Estimates, from a fitted model

For each compound: ML-estimated energy gap [eV]; ML-estimated modulus of compression [GPa]
Ag<sub>6</sub>SbS<sub>5</sub>Br: 1.42 42
Mg0.96Cd0.04ZnSi2As4: 1.87 71
Te<sub>2</sub>TaO<sub>6</sub>: 3.83 36
K0.03Cs1.97DyCu3Te4: 1.34 29
LiCa2AlC4N8: 4.62 72
Ag<sub>10</sub>VOF<sub>4</sub>: 1.08 90
BaCu<sub>2</sub>Ge<sub>0.1</sub>Sn<sub>0.9</sub>Se<sub>4</sub>: 1.61 44
La<sub>0.99</sub>Tb<sub>0.01</sub>RhO<sub>3</sub>: 1.27 170
Ge<sub>0.85</sub>Co<sub>0.15</sub>O<sub>2</sub>: 3.91 110
Ba<sub>1.8</sub>Ca<sub>0.2</sub>NiAg<sub>2</sub>Se<sub>2</sub>O<sub>2</sub>: 1.18 59
SSb<sub>2</sub>I<sub>2</sub>O<sub>11</sub>: 3.36 40
Hg<sub>3</sub>N<sub>2</sub>: 0.90 59
K<sub>2</sub>MgGe<sub>3</sub>Se<sub>8</sub>: 2.21 20
Rb<sub>2</sub>Cr<sub>2</sub>S<sub>5</sub>: 1.16 28
K3.6Ce0.4VP4: 0.89 27
Sr3Mg2SeS4: 3.86 56
Cl5CsHg2 (I4/mcm): 3.82 15
Al<sub>3.8</sub>Ga<sub>0.2</sub>C<sub>3</sub>: 2.29 170
MgP<sub>2</sub>N<sub>4</sub>: 5.18 160
ordered C<sub>2</sub>Br<sub>0.5</sub>Cl<sub>0.5</sub>NO: 3.44 10
Ge0.6Sn0.4S: 1.37 37
tetragonal Cu<sub>3</sub>Si<sub>0.28</sub>Sb<sub>0.72</sub>Se<sub>4</sub> (I-42m): 0.55 66
Mg<sub>2</sub>InAgS<sub>4</sub>: 2.81 57
ErZn6Se8: 2.22 53
SbAsS<sub>3</sub>: 1.94 22
CoFe<sub>0.8</sub>Al<sub>1.2</sub>O<sub>4</sub>: 2.09 190
Ba<sub>1.6</sub>Ca<sub>0.4</sub>ZnCrO<sub>6</sub>: 2.00 90
In<sub>1.65</sub>Cu<sub>0.2</sub>Se<sub>2.8</sub>: 1.22 35
MnCuSnS<sub>4</sub>: 0.91 71
Mg<sub>0.64</sub>Cr<sub>2.36</sub>O<sub>4</sub>: 2.88 200
tetragonal Sb<sub>0.06</sub>CrTa<sub>0.94</sub>O<sub>4</sub> (P4<sub>2</sub>/mnm): 2.87 190
Os<sub>0.9</sub>Ru<sub>0.1</sub>O<sub>2</sub>: 0.66 290